Estimated by a model fitted to DFT

Within ML-predicted r2SCAN+rVV10, tetragonal ZrAl3(101) on a TiSi2(010) (Cmcm) substrate is found to have an interfacial work of separation of 2.86 J/m2. cubic YZn(111) on a cubic TiRu(111) substrate was studied in ML-predicted r2SCAN+rVV10, where its interfacial work of separation equals 3.83 J/m2. P63/mmc Ti2GaN(0001) on Cmcm SnSe(010) was studied in ML-predicted r2SCAN+rVV10 (remark: this method failed a lab check: work of separation), where its interfacial work of separation equals 2.93 J/m2. tetragonal HfH2(101) on a L12 ThRh3(100) substrate was studied in ML-predicted r2SCAN+rVV10, where its interfacial work of separation equals 4.53 J/m2. Within ML-predicted r2SCAN+rVV10, P63/mmc Mo2GaC(0001) on P63/mmc PtSn(10-10) is found to have an interfacial work of separation of 3.04 J/m2. Within ML-predicted r2SCAN+rVV10, CsCl-type SmRh(111) on a cubic NiMnSb(111) substrate is found to have an interfacial work of separation of 3.29 J/m2. Ag(111) in contact with Y2SiO5(−111) was studied in ML-predicted r2SCAN+rVV10 (remark: this method failed a lab check: a work of adhesion's change between two substrates), where its interfacial work of separation equals 0.8 J/m2. Within ML-predicted r2SCAN+rVV10, tetragonal WSi2(110) on a rhombohedral Bi2Te3(0001) substrate (remark: this method failed a lab check: work of separation) is found to have an interfacial work of separation of 1.48 J/m2. Within ML-predicted r2SCAN+rVV10, Fm-3m Ca(111) on P63/mmc Pm(0001) is found to have an interfacial work of separation of 1.3 J/m2. RuAl(110) in contact with KMgF3(110) was studied in ML-predicted r2SCAN+rVV10 (remark: this method failed a lab check: a work of adhesion's change between two substrates), where its interfacial work of separation equals 0.56 J/m2. Mo(110) on TiSi2(001) (C49 structure) was studied in ML-predicted r2SCAN+rVV10 (remark: this method has passed no lab check, and failed one on pairs that react), where its interfacial work of separation equals 4.07 J/m2. P-62m TaN(10-10) on P4/mmm NbRu(110) was studied in ML-predicted r2SCAN+rVV10, where its interfacial work of separation equals 4.6 J/m2. Within ML-predicted r2SCAN+rVV10, orthorhombic PtF4(100) on a hexagonal WS2(0001) substrate is found to have an interfacial work of separation of 0.54 J/m2. orthorhombic Fe3Al2Si4(010) on a hexagonal WC(10-11) substrate was studied in ML-predicted r2SCAN+rVV10, where its interfacial work of separation equals 4.33 J/m2. Fm-3m Au(100) on Fm-3m KH(110) was studied in ML-predicted r2SCAN+rVV10 (remark: this method failed a lab check: work of separation), where its interfacial work of separation equals 1.15 J/m2. fcc Ag(111) on a marcasite-type NiSb2(110) substrate was studied in ML-predicted r2SCAN+rVV10, where its interfacial work of separation equals 1.79 J/m2. tetragonal AcOCl(001) on a tetragonal MgF2(100) substrate was studied in ML-predicted r2SCAN+rVV10, where its interfacial work of separation equals 0.46 J/m2. Within ML-predicted r2SCAN+rVV10, Al(001) on NiGe(011) (MnP structure) (remark: this method has passed no lab check, and failed one on pairs that react) is found to have an interfacial work of separation of 2.04 J/m2. trigonal Ti3O(0001) on a cubic VH2(111) substrate was studied in ML-predicted r2SCAN+rVV10, where its interfacial work of separation equals 4.22 J/m2. Within ML-predicted r2SCAN+rVV10, tetragonal AlInAs2(001) [zincblende (100)] on a cubic MgAl2O4(100) substrate is found to have an interfacial work of separation of 1.32 J/m2. P42/mnm TaO2(100) on C2/c BiO2(100) was studied in ML-predicted r2SCAN+rVV10 (remark: this method failed a lab check: work of separation), where its interfacial work of separation equals 2.54 J/m2. tetragonal Nb3Si2(110) on a L21 Co2FeAl(110) substrate was studied in ML-predicted r2SCAN+rVV10, where its interfacial work of separation equals 4.2 J/m2. P63/mmc Mg(10-10) on Fm-3m Cs2GeF6(111) was studied in ML-predicted r2SCAN+rVV10 (remark: this method failed a lab check: work of separation), where its interfacial work of separation equals 0.27 J/m2. M'-GdTaO4(001) on an orthorhombic TlF(100) substrate was studied in ML-predicted r2SCAN+rVV10, where its interfacial work of separation equals 0.45 J/m2.